Estimates, from a fitted model

ML-estimated workfunction [eV]
chromium sulfide (CrS₂): 5.07
Cu₆SiV₀.₁W₀.₉Se₈: 5.36
BiSF: 5.22
Tl2PdBr6: 5.75
W-Au compound W₃Au: 4.84
ZnIn2: 4.11
Y-Nd compound Y₀.₄Nd₀.₆ [P6₃/mmc, No. 194]: 3.12
As₀.₉₉Sb₀.₀₁: 4.71
Ni2O: 4.79
Ba-W compound BaW₆: 2.31
lutetium titanium oxide (Lu₄Ti₃O₁₂): 4.09
erbium scandium germanide (Er₀.₅Sc₀.₅Ge₁.₆₇): 4.15
lanthanum iridium oxide (La₀.₆Ir₀.₄O₆): 5.82
SbPd2: 4.65
terbium strontium boride (Tb₀.₅Sr₀.₅B₆): 3.03
Bi2S2Se: 5.32
SbSe₂: 5.14
calcium lanthanum boride (Ca₀.₄La₀.₆B₆): 2.71
V-Rh compound V₃Rh₂₅: 4.99
Zr0.24Eu0.76B6: 3.59
SrZn4S5: 4.94
Sm2CdGe2: 3.72
Ca1.97Sr0.03N: 3.15
La-Ca compound La₀.₉Ca₀.₁ [Im3̄m, No. 229]: 3.06